Crystal & Space group & Case & Theory & Remark & Result \\
\hline
rhombohedral Bi & R$\bar{3}$m & dilute Ca impurity & ML-r2SCAN+rVV10 & - & enthalpy of solution from the pure element -0.98 eV \\
(01$\bar{1}$5)-oriented rhombohedral K$_{2}$Cs$_{2}$Se surface & R$\bar{3}$m & - & ML-r2SCAN+rVV10 & - & electron work function 1.97 eV \\
amorphous tellurium hafnium aluminum zirconium oxide (Te$_{0.35}$Hf$_{0.33}$Al$_{0.19}$Zr$_{0.13}$O$_{1.905}$) & - & - & ML-r2SCAN with HSE06's shift & a learned potential made the glass; this method failed a lab check & predicted E$_{g}$ (Tauc) 4.06 eV \\
(11$\bar{2}$2)-oriented trigonal Hf$_{2}$ZrO$_{6}$ surface & P$\bar{3}$1m & - & ML-r2SCAN meta-GGA & - & surface energy 1.30 J m-2 \\
tetragonal Sn$_{4}$Cu$_{9}$Nd & I4/mcm & - & ML-r2SCAN, quasi-harmonic to first order & - & direction-averaged linear expansion coefficient α$_{L}$(300 K) computed with the r2SCAN functional 16.9 ppm/°C \\
Ni5Ga3Si2 & Cmcm & (110) surface & ML-r2SCAN meta-GGA & - & surface energy 1.66 J m-2 \\
K$_{2}$PtS$_{2}$(011)/ZnSnSb$_{2}$(100) heterostructure & - & - & ML-r2SCAN+rVV10 with HSE06 band edges & - & valence-band offset (K$_{2}$PtS$_{2}$ minus ZnSnSb$_{2}$) -0.91 eV \\
rhombohedral MgTl$_{4}$F$_{6}$ & R$\bar{3}$c & - & ML-r2SCAN+rVV10 & - & bulk modulus B 33.9 GPa \\
amorphous tantalum tellurium oxide (Ta$_{0.67}$Te$_{0.33}$O$_{2.335}$) & - & - & ML-r2SCAN+rVV10 & a learned potential made the glass & volumetric mass density 6.82 g/cc \\
hexagonal TiNa$_{2}$Si$_{3}$O$_{9}$ & P6$_{3}$/m & - & ML-r2SCAN meta-GGA & - & CBM effective mass 7.7 mₑ \\
AlGaN$_{2}$(000$\bar{1}$)–ErGa$_{2}$ interface & - & - & ML-r2SCAN with HSE06 band edges & this method failed a lab check; 4f levels left out & barrier height Φ$_{Bn}$ 1.81 eV \\
LaRh$_{2}$(110) on BiRhO$_{3}$(11$\bar{2}$0) (R3c) & - & - & ML-r2SCAN+rVV10 with HSE06 band edges & this method failed a lab check & barrier height Φ$_{Bn}$ 0.86 eV \\
monoclinic Al$_{2}$S$_{3}$ & Cc & neutral aluminum vacancy defect, Al-rich regime & ML-r2SCAN meta-GGA & - & formation enthalpy 5.07 eV \\
monoclinic Mn$_{6}$GeSe$_{5}$ & C2/m & - & ML-r2SCAN meta-GGA & - & G-modulus 33.4 GPa \\
(021)-oriented orthorhombic NbZnN surface & Pmm2 & - & ML-RPBE & - & energy of nitrogen adsorption with the revised Perdew–Burke–Ernzerhof (RPBE) functional -0.95 eV \\
Ru10Co3Si11 & P3 & (10-11) surface & ML-r2SCAN meta-GGA & - & surface energy 2.19 J m-2 \\